## Na₃Mg₂SbSe₆ (#26)
ML-DFT-r2SCAN results
bulk modulus: 31.9 GPa

## Nb2SeS2 (Cmcm)
ML-r2SCAN+rVV10 results
shear modulus: 48.3 GPa

## BaMo₃O₁₀ (barium trimolybdate) (#14)
ML-r2SCANh results
remark: without LO-TO splitting
highest zone-center phonon: 1002 cm⁻¹

## SiAsSbTeSe glass (atomic ratio Si:As:Sb:Te:Se = 21:20:18:36:5)
ML-r2SCAN+D3 results
remark: a learned potential made the glass
formation energy: 0.03 eV/atom

## RbRh₄Ga₄ (#87)
ML-DFT-r2SCAN results
bulk modulus: 96 GPa

## TaN(110)/single-layer WSe₂
ML-r2SCAN+rVV10 results
unrelaxed work of separation: 1.20 J/m²

## LaNiAl4Ge2 (R-3m)
ML-DFT-r2SCAN results
predicted band gap: 0.00 eV

## a-Ga₀.₆Ti₀.₄O₁.₇/GaN
ML-r2SCAN with hybrid band edges results
remark: a learned potential made the glass; this method failed a lab check
electron barrier: 1.17 eV

## SrCa2Co3Br3O6 (Cmcm)
ML-PBEsol+U results
static dielectric constant: 13.1

## InAs/In0.875Al0.125As0.75Sb0.25 on InAs(001)
ML-HSE06 with spin–orbit coupling results
remark: this method failed a lab check
electron barrier from the first layer into the second: 0.23 eV

## Al₃CrO₆(112̄0) slab (#155)
ML-r2SCAN+U results
surface energy: 2.16 J/m²

## MgRh₂Bi₂ (#59)
ML-DFT-PBEsol results
predicted band gap: 0.00 eV

## amorphous Ga0.5Zr0.5O1.5N0.17 on GaN
ML-r2SCAN with hybrid band edges results
remark: a learned potential made the glass; this method failed a lab check
electron barrier: 1.21 eV

## Si₂₀.₉Al₉.₁Y₈O₅₁.₅N₁₀.₆ glass
an ML model of a learned potential results
density: 3.20 g/cm³

## ScMoPd₁₄ (#123)
ML-DFT-r2SCAN results
plasma frequency: 3.67 eV

## Y₅AlMg₄ (#123)
ML-DFT-r2SCAN results
bulk modulus: 47.2 GPa